Estimates from a network trained on simulations for real and hypothetical materials

With ML-r2SCAN, we obtain for BiCMn3 [No. 63] a solar absorptance αs (opaque) of 46.6 %.
With ML-r2SCAN, we obtain for the Zn-Al-Sn compound ZnAl2Sn [No. 63] a product of bulk resistivity and mean free path (ρ0λ) along the optimal axis of 8.1 ×10⁻¹⁶ Ω m².
Calculations on the Y-Al-Ag-Sn compound Y2AlAg3Sn [No. 67] with ML-r2SCAN yield a lowest principal unscreened plasma frequency of 2.66 eV.
With ML-r2SCAN, we obtain for CaCuMg14O16 [P4/mmm] a hole effective mass along c of 3.1 m₀.
With ML-r2SCAN+rVV10, we obtain for AtClN2Sr4 [No. 166] an estimated direct gap Eg^dir of 2.07 eV.
Calculations on ordered VGa0.25In0.75 [No. 194] with ML-r2SCAN yield an elastic stiffness C13 of 46 GPa.
Calculations on barium cadmium arsenide (Ba2CdAs2) [No. 72] with ML-r2SCAN+rVV10 yield a highest phonon frequency ω_max of 188 cm-1.
Calculations on zirconium cobalt gallium nitride (ZrCoGaN) [No. 129] with ML-r2SCAN yield a lowest plasmon excitation energy of 16.2 eV.
Calculations on interstitial O in Bi3InO6 [R-3] (in the growth that favours it most) with ML-r2SCAN with HSE06 band edges (remark: further charges may be stable) yield an E_form at the VBM (q = +1) of 0.95 eV.
With ML-r2SCAN, we obtain for Co4Pd15TeTi [No. 139] a N(EF) of 0.621 per eV per atom.
With ML-r2SCAN, we obtain for C8MgSi8 [No. 166] an estimated V(dE_g/dV) of 0.60 eV.
Calculations on the Y-Pd-In compound YPd2In3 [No. 63] with ML-r2SCAN (remark: probably metallic, and in good metals electrons carry most of the heat) yield a minimum lattice contribution to the thermal conductivity of 0.584 W/m·K.
With ML-r2SCAN, we obtain for the V-Ir-Cr compound VIrCr4 [No. 216] an ε″ (interband, 1 eV) of 53.7.
With ML-r2SCAN, we obtain for the La-Y-Ga compound LaY3Ga4 [No. 123] an elastic stiffness C12 of 48 GPa.
With ML-r2SCAN, we obtain for thallium samarium fluoride (TlSmF4) [No. 1] an index of refraction of 1.73.
Calculations on Fe(110)/Nb2C(0001) with ML-r2SCAN+rVV10 yield an interface spacing of 2.28 angstrom.
Calculations on a F atom occupying a S lattice site (F_S) in ordered Mg0.75Hg0.25S [No. 31] (growth conditions giving the lowest defect formation energy) with ML-r2SCAN with HSE06 band edges (remark: further charges may be stable) yield an E_form at the VBM (q = -1) of 4.11 eV.
Calculations on BaSiAs2S6 [P21/c] with ML-r2SCAN and r2SCAN+rVV10 yield an electronic dipole polarizability of 34.3 Å³ per formula unit.
With ML-r2SCAN, we obtain for a neutral Mg monovacancy (V_Mg) in magnesium zinc nickel phosphide (Mg15Zn12NiP2) [No. 216] (in the magnesium-rich limit) a formation energy of the unrelaxed defect of 0.83 eV.
Calculations on amorphous Si0.76B0.15Al0.09O1.88 with ML-r2SCAN+rVV10 (remark: a learned potential made the glass) yield a mean bond length ⟨d⟩ of 1.597 angstrom.
With ML-r2SCAN, we obtain for rubidium calcium iodide (RbCaI3) [No. 62] (temperature: 300 K) a median lifetime of the phonons responsible for heat conduction of 3.80 ps.
With ML-r2SCAN+rVV10, we obtain for P63/mmc GaSe(0001) on Pm-3m KMgH3(100) an interfacial dipole of 0.31 eV.
With ML-r2SCAN+rVV10, we obtain for Sr2NiAl2 [C2/m] an ε″ (interband, 1 eV) of 26.7.
Calculations on ordered Hf2.5Ti2.5Mn6Nb4 [No. 160] with ML-r2SCAN yield an ε″ (interband, 0.5 eV) of 83.